Machine-learning estimates, not calculations

Q: What does ML-HSE06 give for the Al-I pair (Al_O–I_O) in α-Al₂O₃?
A: The binding energy of the complex (Al_O⁺³ + I_O⁺¹ ⇌ (Al_O–I_O)⁺⁴, positive means attraction) is 0.15 eV.

Task: estimate the surrogate HSE06 result for the Ca-Nb pair (Ca_Si–Nb_Si) in α-quartz SiO₂ [P3₂21].
Answer: binding energy of the complex (Ca_Si⁻² + Nb_Si⁻¹ ⇌ (Ca_Si–Nb_Si)⁻³, positive means attraction) -1.09 eV

Q: What does surrogate HSE06 give for C on B's site next to Ti on B's site in h-BN [P63/mmc]?
A: The binding energy of the complex (C_B⁺¹ + Ti_B⁺¹ ⇌ (C_B–Ti_B)⁺², positive means attraction) is -0.61 eV.

Q: What does surrogate HSE06 give for the Fe-O pair (Feᵢ–Oᵢ) in Ge-I?
A: The binding energy of the complex (neutral pair from neutral constituents, positive means attraction) is 0.4 eV.

Q: What does estimated HSE06 give for the Al-Na pair (Al_Ga–Na_In) in monoclinic InGaZnO₄ [P2/m] (ordered mixed crystal)?
A: The binding energy of the complex (Al_Ga⁰ + Na_In⁻² ⇌ (Al_Ga–Na_In)⁻², positive means attraction) is 0.01 eV.

Q: What does surrogate HSE06 give for the Ti-H pair (Ti_Hf–Hᵢ) in monoclinic HfO₂?
A: The binding energy of the complex (Ti_Hf⁻² + Hᵢ⁻¹ ⇌ (Ti_Hf–Hᵢ)⁻³, positive means attraction) is -0.36 eV.

Q: What does ML-HSE06 give for the Al-Fe pair (Al_Ga–Feᵢ) in zinc-blende GaAs?
A: The binding energy of the complex (Al_Ga⁰ + Feᵢ⁺¹ ⇌ (Al_Ga–Feᵢ)⁺¹, positive means attraction) is 0.06 eV.

Task: estimate the estimated HSE06 result for the Cl-Sn pair (Cl_C–Sn_Si) in beta-SiC.
Answer: binding energy of the complex (neutral pair from neutral constituents, positive means attraction) 0.3 eV

Q: What does ML-estimated HSE06 give for the Fe-H pair (Fe_Mo–Hᵢ) in 2H-MoS₂ [P6₃/mmc]?
A: The binding energy of the complex (Fe_Mo⁰ + Hᵢ⁰ ⇌ (Fe_Mo–Hᵢ)⁰, positive means attraction) is 0.05 eV.

Q: What does ML-predicted HSE06 give for the Mn-N pair (Mnᵢ–Nᵢ) in beta-Ga₂O₃ [C2/m]?
A: The binding energy of the complex (Fermi level at the host's own trapped hole's level, positive means attraction) is -1.94 eV.

Q: What does ML-HSE06 give for Al on Y's site next to Be on Y's site in cubic Y2O3 [Ia-3]?
A: The binding energy of the complex (Al_Y⁰ + Be_Y⁰ ⇌ (Al_Y–Be_Y)⁰, positive means attraction) is 0.64 eV.

Q: What does ML-estimated HSE06 give for the Y-vacancy pair (Y_Al–Va_Al) in rhombohedral perovskite LaAlO₃?
A: The binding energy of the complex (Y_Al⁰ + Va_Al⁺¹ ⇌ (Y_Al–Va_Al)⁺¹, positive means attraction) is 0.51 eV.